Estimates for ideal, clean interfaces

When the Mo2C(101)/RbDyO2(0001) interface is calculated with ML-r2SCAN+rVV10 (remark: this method failed a lab check: work of separation), the work of separation is 0.5 J/m². When the RbBr(100)/AlF3(10-14) interface is calculated with ML-r2SCAN+rVV10, the work of separation is 0.3 J/m².